Formula  Space group  Case  Functional  Remark  Result
BaMgGa  No. 62  Ga diffusion via vacancies, path: the easiest  ML-r2SCAN on a learned potential's paths  -  diffusion barrier 1.32 eV
LaScO3–PbGe0.75Hf0.25O3 heterointerface, pseudomorphic on LaScO3(001)  -  -  an ML model of a dielectric-dependent hybrid + spin-orbit coupling  this method failed a lab check  CBO (PbHf0.25Ge0.75O3 − LaScO3) -2.47 eV
C12H38CuN16O12  No. 2  -  ML-r2SCAN+rVV10  -  estimated electronic band gap 1.70 eV
interface between ScPt3 and Si (001)  -  -  ML-r2SCAN with HSE06 band edges  this method failed a lab check  electron Schottky barrier 0.52 eV